# Learned estimates of DFT results for materials that may not exist

- Ca6Bi2S9 (P-3m1), neutral S vacancy, S-rich: ML-r2SCAN+rVV10 formation energy 2.80 eV
- GaAsSe glass (atomic ratio Ga:As:Se = 32:8:60): ML-r2SCAN (remark: a learned potential made the glass) static dielectric constant 11.5
- Pt2 Sn1 Zn2 (Cmcm): ML-r2SCAN estimated band gap 0.00 eV
- YHf2C3 (C2/m), neutral C vacancy, C-rich: ML-r2SCAN formation energy -0.06 eV